Learned estimates of DFT results for materials that may not exist (not calculations).

Within ML-DFT (r2SCAN), trigonal Al2CuCo3Sc2 (P3m1, No. 156) is found to have a Debye sound velocity vD of 3.56 km/s.
Within ML-hybrid DFT (HSE06), BaSrPdF6 (Aea2) is found to have a refractive index n of 1.536.
Within ML-DFT (r2SCAN), Ca3Au8Zn3 (I-43m) is found to have an intensity reflection coefficient at 633 nm of 68.9 %.
orthorhombic Cu8Fe15Li2Si6Ge5 (Amm2, No. 38) was studied in ML-DFT (r2SCAN), where its Im(ε) at 633 nm equals 20.3.
Within ML-r2SCAN+rVV10, Cs2Tl4Si3S9 (Cm) is found to have an E_form (SOC) of -0.87 eV/atom.
Within ML-DFT (r2SCAN), triclinic V2Hg3O6 (P-1, No. 2) is found to have a me*[001] of 1.16 m_0.
triclinic CrBe2TlF8 (P-1, No. 2) was studied in ML-r2SCAN+U, where its energy offset ΔE to the next same-spin valence band equals 0.128 eV.
Ag2ZnSiSe4 (Pc) was studied in ML-r2SCAN and r2SCAN+rVV10, where its refractive index n equals 2.62.